Rough figures, taken from calculations and perturbed at random

GaN, Sn hopping between interstitial positions, charge state +4 by approximate DFT (r2SCAN) (remark: In r2SCAN a form with the displaced host atom further from the guest, or the host further rearranged, lies up to 0.5 eV below the lowest compact form) => migration energy in the (0 0 1) plane 1.72 eV
θ-Al2O3, diffusion of the S_O-V_O complex, charge state +2 by approximate DFT (r2SCAN) => energy barrier for migration along [0 1 0] 1.71 eV
monoclinic HfO2 (P2_1/c), Nb-Zr pair (Nb_Hf–Zr_Hf) by approximate hybrid DFT (HSE06) => pair binding energy for Nb_Hf⁻¹ + Zr_Hf⁰ ⇌ (Nb_Hf–Zr_Hf)⁻¹ (positive = bound) 0.22 eV